Machine-learning estimates, not calculations

With surrogate r2SCAN+rVV10, we obtain for LiPb(11-20) with a Cr(100) overlayer a work of separation (WoS) of 1.8 J m-2.
Calculations on P4/mmm FePt(101) on I4/mmm NbGa3(001) with surrogate r2SCAN+rVV10 yield a work of separation (WoS) of 3.7 J m-2.
Calculations on CuInSe₂(110) with a Ni(110) overlayer with surrogate r2SCAN+rVV10 (remark: this method failed a lab check: work of separation) yield a work of separation (WoS) of 2.3 J m-2.
With surrogate r2SCAN+rVV10, we obtain for C2/c Ta6S(10-1) on Pnma GdAlO3(100) (remark: this method failed a lab check: work of separation) a work of separation (WoS) of 2.3 J m-2.
Calculations on Ti₃SiC₂(10-12) with a Cs(100) overlayer with surrogate r2SCAN+rVV10 yield a work of separation (WoS) of 0.9 J m-2.
With surrogate r2SCAN+rVV10, we obtain for ScB₂(11-20) with a Re(0001) overlayer a work of separation (WoS) of 4.6 J m-2.
Calculations on RuIn₃(101) with an AlGaAs₂(100) [zincblende (110)] overlayer with surrogate r2SCAN+rVV10 yield a work of separation (WoS) of 1.5 J m-2.
With surrogate r2SCAN+rVV10, we obtain for ZnSe(110) with a Ba₃As₂O₈(01-12) overlayer a work of separation (WoS) of 0.9 J m-2.
With surrogate r2SCAN+rVV10, we obtain for hexagonal GaN(0001)A with a Ta₂C(0001) overlayer (remark: this method failed a lab check: work of separation) a work of separation (WoS) of 4.8 J m-2.
Calculations on Pm-3m Pd3Sn(100) on P4/mmm MnAl(001) with surrogate r2SCAN+rVV10 yield a work of separation (WoS) of 4.8 J m-2.
With surrogate r2SCAN+rVV10, we obtain for Nb(100) with a Ni₃Se₂(10-11) overlayer a work of separation (WoS) of 3.2 J m-2.
With surrogate r2SCAN+rVV10, we obtain for P4/mbm Ta3B2(100) on P-3m1 Ta2C(10-10) a work of separation (WoS) of 5.7 J m-2.
Calculations on ZnSe(110) with a hexagonal NbN(10-12) overlayer with surrogate r2SCAN+rVV10 (remark: this method failed a lab check: work of separation) yield a work of separation (WoS) of 2.3 J m-2.
Calculations on PtTe(0001) with a NiB(010) overlayer with surrogate r2SCAN+rVV10 yield a work of separation (WoS) of 1.1 J m-2.
Calculations on Fm-3m NiSi2(110) on Fm-3m SrO(100) with surrogate r2SCAN+rVV10 (remark: this method failed a lab check: work of separation) yield a work of separation (WoS) of 1 J m-2.
Calculations on R-3 MgPSe3(0001) on P63/mmc MoS2(0001) with surrogate r2SCAN+rVV10 yield a work of separation (WoS) of 0.3 J m-2.